# Surrogate-model predictions for known or invented materials (not calculations)

At the ML-r2SCAN level, AgHfF6(110) (Fm-3m) shows a surface energy γ of 0.4 J/m^2. According to ML-r2SCAN, Sr3Ni2P3(010) (Cmcm) has a surface energy γ of 0.6 J/m^2.